Surrogate-model predictions

polar orthorhombic HfO₂ (space group #29), Ta substituting for Hf adjacent to a Cu interstitial defect by ML-HSE06 hybrid DFT -> binding energy of the complex (positive if bound) for (Ta_{Hf}–Cuᵢ)× formed from Ta_{Hf}′ + Cuᵢ• 0.9 eV
4H-SiC (space group P63mc), Cd on Si's site next to Sc on Si's site by ML-estimated HSE06 hybrid DFT (remark: shallow levels aren't counted) -> transition level ε(0/+) measured from the VBM 0.06 eV